Machine-learning estimates, not calculations

Sr(001) on VB(111) (CrB structure) by ML-estimated r²SCAN+rVV10 (remark: this method has passed no lab check, and failed one on pairs that react) → work of separation 2.01 J m⁻²
P6/mmm ZrB2 (0001)/Pm-3m ErMg (100) by ML-estimated r²SCAN+rVV10 → work of separation 4.47 J m⁻²
I4/mmm Gd2BiO2 (101)/P6_3/mmc Ti2GaN (0001) by ML-estimated r²SCAN+rVV10 → work of separation 2.82 J m⁻²
Pm-3m NdCd(110) on P63/mmc WS2(0001) by ML-estimated r²SCAN+rVV10 (remark: this method failed a lab check: work of separation) → work of separation 0.94 J m⁻²
Fm-3m LiCl (100)/Fm-3m BaO (100) by ML-estimated r²SCAN+rVV10 → work of separation 0.36 J m⁻²
P63/mmc Ta2GaC(0001) on P-3m1 TiTe2(0001) by ML-estimated r²SCAN+rVV10 → work of separation 1.83 J m⁻²
P6_3/mcm Ta5N6 (10-10)/Fd-3m LaRu2 (100) by ML-estimated r²SCAN+rVV10 → work of separation 4.08 J m⁻²
Ce(111) on NiGe(210) (MnP structure) by ML-estimated r²SCAN+rVV10 (remark: this method has passed no lab check, and failed one on pairs that react) → work of separation 3.03 J m⁻²
Rh (001) in contact with GaN (10−10) by ML-estimated r²SCAN+rVV10 (remark: this method failed its lab check) → work of separation 2.92 J m⁻²
R32 Ni3Se2 (10-11)/I4/mmm Sr4As2O (001) by ML-estimated r²SCAN+rVV10 (remark: this method failed a lab check: work of separation) → work of separation 0.8 J m⁻²
I-42d CuBSe2 (101)/P2_1/m HfSe3 (001) by ML-estimated r²SCAN+rVV10 → work of separation 0.42 J m⁻²
Im-3m Fe (110)/R-3m TlBiTe2 (0001) by ML-estimated r²SCAN+rVV10 (remark: this method failed a lab check: work of separation) → work of separation 0.68 J m⁻²
P63/mmc AuSn(10-10) on Fm-3m LiF(100) by ML-estimated r²SCAN+rVV10 (remark: this method failed a lab check: work of separation) → work of separation 0.25 J m⁻²
P-4m2 AlInAs2 (001) [zincblende (100)]/P4/nmm SnO (001) by ML-estimated r²SCAN+rVV10 → work of separation 0.29 J m⁻²
Pm-3m Ni3Ge(100) on P63/mmc CaIn2P2(0001) by ML-estimated r²SCAN+rVV10 (remark: this method failed a lab check: work of separation) → work of separation 2.97 J m⁻²
I4_1/a SrZnF4 (001)/Pm-3m Mg3NF3 (100) by ML-estimated r²SCAN+rVV10 → work of separation 0.89 J m⁻²